Neural-network predictions for possibly hypothetical materials:

Within ML-HSE06, Cu3Mg3(AsO4)4 (space group P21/c, no. 14) is found to have an estimated E_g (with SOC) of 4.0 eV. Within ML-r²SCAN, KGdO2 (space group C2/m, no. 12) (at 300 kelvin) is found to have a median mean free path of heat carriers of 26 nm.